At the ML-r²SCAN level, ScPt2 (Cmcm, orthorhombic) shows a least unscreened plasma energy over polarisations of 3.8 eV. According to ML-r²SCAN, SrPdZr2 (Amm2, orthorhombic) has a least unscreened plasma energy over polarisations of 2.1 eV. At the ML-r²SCAN level, Ba2La6Ga3Fe4 (Fmmm, orthorhombic) shows a least unscreened plasma energy over polarisations of 1.4 eV. At the ML-r²SCAN level, TaNb6Ir (Cmmm) shows a least unscreened plasma energy over polarisations of 5.4 eV.